Formula  Space group  System  Theory  Remark  Result
ZrI3Br  P-3  -  ML-r2SCAN+rVV10  -  average electron effective mass 2.9 m₀
Hg0.5Zn0.5Te/Zn0.25Mg0.75Te on InSb(110)  -  -  ML-HSE06 with spin–orbit coupling  this method failed a lab check  E_c(Zn0.25Mg0.75Te) - E_c(Hg0.5Zn0.5Te) 1.22 eV
RuSi  I4_1md  (1 1 6) face  ML-DFT (r2SCAN)  -  γ_surf 2.19 J/m2
Ti2AlRe2Ir2Ru7  P312  -  ML-DFT (r2SCAN)  -  predicted bandgap 0.00 eV
Li6SnWS8  R3  300 K  ML-DFT (r2SCAN)  -  lattice thermal conductivity κ_pure of isotopically pure material 2.32 W/(m·K)
La3AsS6  P2_1/m  -  ML-r2SCAN+rVV10  -  hole eff. mass 1.91 m₀
PrNi2B2C  I4/mmm  -  ML-PBEsol with spin–orbit coupling  -  room-temperature resistivity 21.1 μΩ·cm
Ba2Sr3Mg20In10Ag5  P-31m  -  ML-DFT (r2SCAN)  -  formation energy per atom -0.27 eV atom⁻¹
LiGa2Ag2NO7  C2  -  ML-DFT (r2SCAN)  -  average electron effective mass 0.91 m₀
Nb2MoO6  P6_3  vacant Mo site  ML-hybrid DFT (HSE06)  further charges may be stable  (0/-) charge transition level above the VBM 0.50 eV
Sc3Ga18Tc2Ni  Cm  -  ML-DFT (r2SCAN)  -  formation energy per atom -0.35 eV atom⁻¹
LaZn4 on a CdTe (110) substrate  -  -  ML-DFT (r2SCAN)  -  interface energy -0.25 J/m2
SrNb2  P6_3mc  -  ML-DFT (r2SCAN)  -  formation energy per atom 0.26 eV atom⁻¹
Gd2CuMnO6  C2/m  -  ML-r2SCAN+U  -  predicted bandgap 1.12 eV
a-Sn0.51W0.18Ga0.17In0.14Ox  -  -  ML-r2SCAN+rVV10  a learned potential made the glass  formation energy per atom -1.88 eV atom⁻¹
BiClTeO6  P312  -  ML-r2SCAN+U  -  shear modulus 38.6 GPa
Ta5Sb4 on β-Ga2O3(001)  -  -  ML-r2SCAN with HSE06 band edges  this method failed a lab check  n-type SBH 0.26 eV
TlPdGaF6  P312  vacant Pd site, growth conditions giving the lowest defect formation energy  ML-r2SCAN with HSE06 band edges  further charges may be stable  formation energy with the Fermi level at midgap 0.83 eV
Ti2TaO2N  C2/m  -  ML-DFT (r2SCAN)  without LO-TO splitting  highest phonon wavenumber at q = 0 (without LO–TO splitting) 645 1/cm
Nb2Cu2SiB  P4/mmm  -  ML-DFT (r2SCAN)  -  predicted bandgap 0.00 eV
a-Se0.88Zn0.12  -  -  ML-r2SCAN with HSE06's shift  a learned potential made the glass; this method failed a lab check  predicted Tauc optical gap 1.37 eV
Zn2MnO4  Pnma  -  ML-DFT (PBEsol)  -  bulk modulus 114 GPa
SrAu2O4  I4_1/a  vacant O site  ML-hybrid DFT (HSE06)  further charges may be stable  (0/-) charge transition level above the VBM 2.45 eV
Na4Pu3ZrS8  R-3m  -  ML-DFT (r2SCAN)  -  Drude plasma frequency 0.83 eV